These calculated values have been blurred a little, so none is exact.

This section concerns I-42d CdGeAs2(101) on P63/m Si3N4(11-20), whose conduction band offset Ec(film) − Ec(substrate) in approximate r²SCAN+rVV10 with HSE06 band edges is -4.5 eV.
For the binding energy Eb for Fermi level at the host's own trapped hole's level (energy cost of separating the pair) for the (Mg_Zr–Si_Zr) defect complex in monoclinic ZrO2 (P21/c) (remark: the host may rearrange around Mg_Zr–Si_Zr(+1); a lower state of Mg_Zr–Si_Zr(+1) may be missing; the host may rearrange around Mg_Zr(+2)), the approximate HSE06 value is about -0.10 eV.
Approximate r2SCAN grain boundary segregation free energy for Si dissolved in Mo at 600 K: about -1.0 eV.
The approximate r2SCAN charge-state transition level (+1/0) referenced to the VBM for a Zn_Al center in wurtzite AlN (P63mc) is about 0.3 eV.
As for the (Si_Al–V_Al) defect complex in cubic AlAs (remark: Si_Al–v_Al can rearrange into a lower defect; v_Al can rearrange into a lower defect), the binding energy Eb for Fermi level in the middle of the gap (energy cost of separating the pair) with approximate HSE06 comes out at 0.6 eV.
If you need the ΔE_seg (Si0.5Ge0.5 bulk → interface) for the Si0.5Ge0.5/Si(111) heterostructure with an interfacial Ge or Si atom replaced by Te (sheet concentration of 1.95×10¹⁴ atoms/cm²) (remark: the alloy is an ordered stand-in), approximate r2SCAN gives about -0.12 eV.
The short answer is that the approximate HSE06 energy change on moving the impurity from bulk silicon to the interface for the Si0.75Ge0.25/Si(001) heterostructure with an interfacial Ge or Si atom replaced by Pb (sheet concentration of 1.69×10¹⁴ atoms/cm²) (remark: the alloy is an ordered stand-in) is about -0.09 eV.
